Crystal; Space group; Theory; Result
Sr3SnSe4; I-43m; ML-r²SCAN; effective mass of holes 0.7 mₑ
orthorhombic Cd7 S4 Te4 Zn1; #38; ML-r²SCAN+rVV10, without spin-orbit coupling, averaged at 300 K, over all directions; average hole effective mass 0.6 mₑ
monoclinic O12 Pr5 Ru2; #12; ML-r²SCAN; effective mass of holes 10 mₑ
triclinic Ba2 Cl3 F13; #1; ML-r²SCAN; effective mass of holes 19 mₑ
tetragonal Ba1 Li2 P2; #139; ML-r²SCAN+rVV10; effective mass of holes 0.6 mₑ
Sr5BaBr12; C2/m; ML-r²SCAN+rVV10; effective mass of holes 2.5 mₑ
Se9S; P3121; ML-r²SCAN+rVV10; effective mass of holes 1.1 mₑ
orthorhombic Ba1 Se8 Te10 Y10; #74; ML-r²SCAN+rVV10; effective mass of holes 0.7 mₑ
orthorhombic Hf1 Se3 Sn1; #62; ML-HSE06 with spin-orbit coupling where it matters, averaged at 300 K, over all directions; ⟨mh*⟩ (HSE06) 0.6 mₑ
orthorhombic Nb1 Np3 O24 Tl10; #18; ML-r²SCAN; effective mass of holes 5 mₑ
rhombohedral H6 K2 S6 Sn1; #148; ML-r²SCAN+rVV10; effective mass of holes 2.5 mₑ
Sm3TiO7; Amm2; ML-r²SCAN; effective mass of holes 2.9 mₑ
orthorhombic rubidium tetrahydroborate; #62; ML-r²SCAN; effective mass of holes 6 mₑ
monoclinic C10H15N5O4; #4; ML-r²SCAN+rVV10; effective mass of holes 10 mₑ
monoclinic H8 I2 Mn1 N4; #12; ML-r²SCAN+rVV10; effective mass of holes 5 mₑ
triclinic cesium tetrachlorogallate; #2; ML-r²SCAN; effective mass of holes 9 mₑ